## InO4Ta in Pnna
ML-r2SCAN+rVV10 results
mean lattice thermal conductivity with one isotope of each element at 300 K by the Boltzmann equation in r2SCAN: 8.1 W/(m K)

## KAgGa2Te3 in C2/m
ML-r2SCAN+rVV10 results
mean lattice thermal conductivity with one isotope of each element at 300 K by the Boltzmann equation in r2SCAN: 0.68 W/(m K)

## PbPdZr in F-43m, evaluated at temperature T = 300 K
ML-r²SCAN results
isotopically pure lattice thermal conductivity: 11.0 W/(m K)

## K6Zr3Zn6As8S21 in Pc
ML-r²SCAN results
mean lattice thermal conductivity with one isotope of each element at 300 K by the Boltzmann equation in r2SCAN: 0.52 W/(m K)

## S4SnZn2 in I-4
ML-r2SCAN+rVV10 results
mean lattice thermal conductivity with one isotope of each element at 300 K by the Boltzmann equation in r2SCAN: 10.3 W/(m K)

## As6GeO29Te6Zn in P-1, evaluated at temperature T = 300 K
ML-r2SCAN+U results
isotopically pure lattice thermal conductivity: 3.21 W/(m K)

## K2TeO4 in Fddd, at 300 K
ML-r²SCAN results
isotopically pure lattice thermal conductivity: 1.02 W/(m K)

## La2Co2O3S2 in P21/c, at 300 K
ML-r²SCAN results
isotopically pure lattice thermal conductivity: 3.07 W/(m K)

## TiSnO4 in P1
ML-r2SCAN+rVV10 results
mean lattice thermal conductivity with one isotope of each element at 300 K by the Boltzmann equation in r2SCAN: 7.9 W/(m K)

## As4Ba3P2Sr3 in P-62m, evaluated at temperature T = 300 K
ML-r2SCAN+rVV10 results
isotopically pure lattice thermal conductivity: 2.58 W/(m K)

## MgBe2V2O8 in P-3, at 300 K
ML-r²SCAN results
isotopically pure lattice thermal conductivity: 12.5 W/(m K)

## As2CdSr2 in Cmc21
ML-r2SCAN+rVV10 results
mean lattice thermal conductivity with one isotope of each element at 300 K by the Boltzmann equation in r2SCAN: 1.90 W/(m K)

## NaPbF5 in P3, at 300 K
ML-r²SCAN results
isotopically pure lattice thermal conductivity: 1.04 W/(m K)

## K2SiTe4Zn in C2, temperature: 300
ML-r2SCAN+rVV10 results
mean lattice thermal conductivity with one isotope of each element at 300 K by the Boltzmann equation in r2SCAN: 0.51 W/(m K)

## SrIrO4 in I41/a, at 300 K
ML-r²SCAN results
isotopically pure lattice thermal conductivity: 2.34 W/(m K)

## FeNiSb2Zr2 in R3m, evaluated at temperature T = 300 K
ML-r²SCAN results
isotopically pure lattice thermal conductivity: 17.2 W/(m K)

## Cd4LiMg2Te8Y in P-3m1, evaluated at temperature T = 300 K
ML-r2SCAN+rVV10 results
isotopically pure lattice thermal conductivity: 1.35 W/(m K)

## Mg2SSe3Zn2 in C2, evaluated at temperature T = 300 K
ML-r2SCAN+rVV10 results
isotopically pure lattice thermal conductivity: 11.7 W/(m K)

## As2Sr2Zn in Cmc21, evaluated at temperature T = 300 K
ML-r²SCAN results
isotopically pure lattice thermal conductivity: 1.71 W/(m K)

## InO2SeY in P4mm, evaluated at temperature T = 300 K
ML-r²SCAN results
isotopically pure lattice thermal conductivity: 11.8 W/(m K)

## B2Bi2Ca2S10Zr in P2/c, evaluated at temperature T = 300 K
ML-r2SCAN+rVV10 results
isotopically pure lattice thermal conductivity: 0.88 W/(m K)

## BiKNb2O7 in Pmc21, evaluated at temperature T = 300 K
ML-r²SCAN results
isotopically pure lattice thermal conductivity: 1.85 W/(m K)

## Bi10Er3O24Sc3 in I-43m
ML-r²SCAN results
mean lattice thermal conductivity with one isotope of each element at 300 K by the Boltzmann equation in r2SCAN: 1.16 W/(m K)

## MgBeTe2 in P63mc, at 300 K
ML-r2SCAN+rVV10 results
isotopically pure lattice thermal conductivity: 18.5 W/(m K)